ML estimates for real and hypothetical materials:

Task: estimate the ML-r²SCAN result for the (10-10) surface of BaBe3O4 in P-62c, hexagonal.
Answer: r²SCAN ΔE_ads(Cl) -0.48 eV

Q: What does ML-r²SCAN give for a Rh2Si/cadmium selenide (000-1) stack?
A: The specific interface energy γ_i is 1.18 J/m^2.

Task: estimate the ML-r2SCAN+rVV10 result for cesium hexafluorogermanate (111)/BaNb4O6 (001) (remark: this method failed a lab check).
Answer: work of separation per unit area 0.62 J/m^2

Task: estimate the ML-r²SCAN result for the (11-2) surface of Hf5Fe2 in C2/c, monoclinic.
Answer: work function Φ 3.90 eV

Task: estimate the ML-HSE result for In2Te2S in I41md, tetragonal.
Answer: optical dielectric constant 5.65

Q: What does ML-r²SCAN give for Si0.71Ta0.21Ti0.08O1.69N0.28 glass (remark: a learned potential made the glass)?
A: The energy of formation per atom is -2.61 eV per atom.

Task: estimate the ML-r2SCAN+rVV10 with HSE06 band edges result for the gold (110)/ML zirconium triselenide contact (remark: this method failed a lab check).
Answer: electron barrier height 0.31 eV

Q: What does ML-r2SCAN+rVV10 give for La2O3–TeO2 glass (56.2 mol% La2O3, 43.8 mol% TeO2) (remark: a learned potential made the glass)?
A: The density ρ is 5.96 g cm⁻³.

Q: What does ML-r2SCAN+rVV10 give for PtSiS in Pbca?
A: The bulk modulus is 162 GPa.

Q: What does an ML model of the study of adsorption in HSE06+D4 (starting from r2SCAN+rVV10's structures) give for the (001) surface of TbZr2Al3 in P4/mmm, tetragonal?
A: The adsorption energy ΔE_S calculated with HSE06+D4 is -3.48 eV.

Q: What does ML-r2SCAN+rVV10 give for IrTe(Se2Te5)(SeTe3) in Cc?
A: The heat of formation is 0.00 eV per atom.

Q: What does ML-r²SCAN give for Gd2Zn3Cu10Pd15 in P-42m, tetragonal?
A: The bulk resistivity at room temperature is 9.6 uOhm cm.

Task: estimate the ML-r2SCAN+rVV10 result for P21/c HfO2(11-1) on P21/c As2S3(010) (remark: this method failed a lab check).
Answer: work of separation per unit area 0.46 J/m^2

Q: What does ML-r2SCAN+rVV10 with HSE06 band edges give for Pm-3m LaZn(110) on R-3m Ba2NF(10-14) (remark: this method failed a lab check)?
A: The electron barrier height is 0.10 eV.

Task: estimate the ML-r²SCAN result for Li2Ho2ZrTe6 in C2/m, monoclinic.
Answer: m_h* 0.38 mₑ

Task: estimate the ML-HSE result for CaNbVO6 in P3, trigonal.
Answer: optical dielectric constant 4.33

Q: What does an ML model of the study of adsorption in HSE06 (starting from r2SCAN's structures) give for the (112) surface of BaZnIn2Al in I-4m2, tetragonal?
A: The OH adsorption energy (HSE06) is -1.16 eV.

Task: estimate the ML-r2SCAN+rVV10 result for MgGa2Po4 in I-42m.
Answer: estimated energy gap 0.00 eV

Q: What does ML-r²SCAN give for a film of Re3Y on hafnium silicate (remark: a learned potential made the glass; this method failed a lab check)?
A: The effective metal work function is 3.77 eV.

Task: estimate the ML-r²SCAN result for Mg3NiIn3Ge2 in P-62m, hexagonal.
Answer: bulk resistivity at room temperature 23.1 uOhm cm

Task: estimate the ML-r2SCAN+rVV10 with HSE06 band edges result for CuZn(110) on MgF2(101) (rutile structure).
Answer: electron barrier height 3.25 eV

Task: estimate the ML model of the study of a defect (r2SCAN+rVV10, against HSE06's band edges) result for iridium incorporated on the phosphorus sublattice (IrP) in ThPI in R-3m, rhombohedral (remark: further charges may be stable).
Answer: defect formation energy E_f (E_F at midgap, most favorable chemical potentials) 1.78 eV

Task: estimate the ML-r²SCAN result for ordered Mo0.25W0.75O3 in Fdd2, orthorhombic.
Answer: modulus of elasticity in shear 50 GPa

Task: estimate the ML-r²SCAN result for Cs3K6Y2Br3O7 in P-1, triclinic.
Answer: estimated energy gap 2.46 eV